Neural-network predictions for known or invented materials

With ML-DFT (r2SCAN), we obtain for Ag8HfS6(100) (space group Pna21) an ionisation energy of 5.67 eV. Calculations on Cu2Ta2O7 (space group C2/c) with ML-r²SCAN and HSE06 yield a static dielectric constant ε0 of 11.2. Calculations on Li2MgSnS4(010) (space group Pc) with ML-DFT (r2SCAN) yield an E_surf of 0.41 J/m². Calculations on amorphous Co0.45Fe0.39Al0.16 with ML-DFT (r2SCAN) (remark: a learned potential made the glass) yield a mass density of 7.39 g/cc.